Machine-learning estimates, not calculations

- LiF(100) on top of GaSb(100): ML-r2SCAN+rVV10 interface separation energy 0.29 J m-2
- Nb₂GaC(101̄0) on top of RbCaF₃(110): ML-r2SCAN+rVV10 (remark: this method failed a lab check: work of separation) interface separation energy 0.64 J m-2
- TiO₂(101) [I4₁/amd] on top of ZnSe₂(110): ML-r2SCAN+rVV10 interface separation energy 0.31 J m-2
- YPd₃(111) on top of YCu₅(0001): ML-r2SCAN+rVV10 interface separation energy 3.44 J m-2
- P63/mmc Ti2AlC(0001) on Immm Na2PtO2(011): ML-r2SCAN+rVV10 (remark: this method failed a lab check: work of separation) interface separation energy 2.38 J m-2
- Zr(101̄1) on top of CuInSe₂(101): ML-r2SCAN+rVV10 (remark: this method failed a lab check: work of separation) interface separation energy 2.83 J m-2
- Ba₃SnO(100) on top of SiO₂(001) [P4₁2₁2]: ML-r2SCAN+rVV10 (remark: this method failed a lab check: work of separation) interface separation energy 2.34 J m-2
- TaS₂(0001) on top of Na(100): ML-r2SCAN+rVV10 interface separation energy 1.55 J m-2
- IrSi(010) on top of Ca₂Pt₃O₈(0001): ML-r2SCAN+rVV10 (remark: this method failed a lab check: work of separation) interface separation energy 0.69 J m-2
- ScVO₄(100) on top of CaMg₂N₂(0001): ML-r2SCAN+rVV10 interface separation energy 0.9 J m-2
- I41md TaAs(001) on Fddd TiSi2(111): ML-r2SCAN+rVV10 interface separation energy 4.08 J m-2
- Pnnm Zr2Se(100) on Pm-3m YbHg(110): ML-r2SCAN+rVV10 interface separation energy 1.77 J m-2
- B₆O(011̄2) on top of ZnGeN₂(010): ML-r2SCAN+rVV10 interface separation energy 3.56 J m-2
- TiB₂(101̄1) on top of Mg(101̄1): ML-r2SCAN+rVV10 interface separation energy 2.17 J m-2
- Fm-3m Pt(100) on I41/a CaZnF4(001): ML-r2SCAN+rVV10 (remark: this method failed a lab check: work of separation) interface separation energy 0.54 J m-2
- Mo-terminated Mo₂B(001)/Sc(0001) interface: ML-r2SCAN+rVV10 (remark: this method has passed no lab check, and failed one on pairs that react) work of interfacial separation per unit area 4.15 J m-2
- Im-3m Nb(110) on Fm-3m Ir2P(110): ML-r2SCAN+rVV10 interface separation energy 4.98 J m-2
- LaRh(010) on top of Rb₂O(111): ML-r2SCAN+rVV10 (remark: this method failed a lab check: work of separation) interface separation energy 0.67 J m-2
- Co₂MnGe(110) on top of Ir₂Si(100): ML-r2SCAN+rVV10 interface separation energy 4.04 J m-2
- Rh(111) on top of TiAl(001): ML-r2SCAN+rVV10 interface separation energy 6.33 J m-2
- C2/m TiO(20-1) on Fm-3m NbN(100): ML-r2SCAN+rVV10 interface separation energy 1.62 J m-2
- TiRu(110) on top of MgCu₂(111): ML-r2SCAN+rVV10 interface separation energy 3.7 J m-2
- TiAl(001) on top of Ba₃As₂O₈(0001): ML-r2SCAN+rVV10 (remark: this method failed a lab check: work of separation) interface separation energy 0.36 J m-2
- WN(0001) on top of CaS(100): ML-r2SCAN+rVV10 (remark: this method failed a lab check: work of separation) interface separation energy 1.39 J m-2
- SiC(100) [F4̄3m] on top of tetragonal PbTiO₃(210): ML-r2SCAN+rVV10 interface separation energy 3.78 J m-2
- TiB(001) on top of SrHBr(001): ML-r2SCAN+rVV10 (remark: this method failed a lab check: work of separation) interface separation energy 0.69 J m-2
- Fd-3m YNi2(110) on Pm-3m FeCo(110): ML-r2SCAN+rVV10 interface separation energy 3.88 J m-2
- BaMg₂Sb₂(101̄1) on top of MgSb₂O₆(100): ML-r2SCAN+rVV10 interface separation energy 0.97 J m-2
- Pm-3m VIr3(111) on Fm-3m PbF2(111): ML-r2SCAN+rVV10 (remark: this method failed a lab check: work of separation) interface separation energy 1.11 J m-2
- BaPd(010) on top of Nb₄N₅(100): ML-r2SCAN+rVV10 interface separation energy 1.55 J m-2
- HfTe₂(0001) on top of Ta₂N(0001): ML-r2SCAN+rVV10 interface separation energy 1.63 J m-2
- NiSi(001) on top of MnGa(001): ML-r2SCAN+rVV10 interface separation energy 3.66 J m-2